Machine-learning estimates, not calculations

## R-3m CuCrO2(01-12) on an I-42d ZnSnAs2(110) substrate
ML-estimated r2SCAN+rVV10 results
work of separation W_sep: 0.68 J m⁻²

## P63/mmc NiAs(10-11) on a Pnma Cr3C2(100) substrate
ML-estimated r2SCAN+rVV10 results
work of separation W_sep: 3.43 J m⁻²

## La-ended La2SiO5(010) with a Pt3Sn(111) overlayer
ML-estimated r2SCAN+rVV10 results
remark: this method failed a lab check: a work of adhesion's change between two substrates
work of separation W_sep: 0.98 J m⁻²

## Fm-3m Au(111) on a P-4m2 AlInP2(112) [zincblende (110)] substrate
ML-estimated r2SCAN+rVV10 results
remark: this method failed a lab check: work of separation
work of separation W_sep: 1.32 J m⁻²

## Fm-3m Ir(110) on an Im-3m Mo(100) substrate
ML-estimated r2SCAN+rVV10 results
work of separation W_sep: 5.79 J m⁻²

## P63/mmc TiSe(10-10) on C2/m HgCdO2(11-1)
ML-estimated r2SCAN+rVV10 results
remark: this method failed a lab check: work of separation
work of separation W_sep: 2.57 J m⁻²

## Fm-3m ScSb(100) on a Pm-3m VRh3(110) substrate
ML-estimated r2SCAN+rVV10 results
work of separation W_sep: 2.9 J m⁻²

## C2/m NbSb2(10-1) on P-6m2 ZrTe(10-10)
ML-estimated r2SCAN+rVV10 results
work of separation W_sep: 0.67 J m⁻²